Estimated by a model fitted to DFT

Formula, Case, Theory, Remark, Ε(0/-1) referenced to the valence band edge [eV]
4H-SiC, one O atom in an interstitial position with substitutional F on the Si site as its nearest neighbour, estimated HSE06, shallow levels aren't counted, 2.25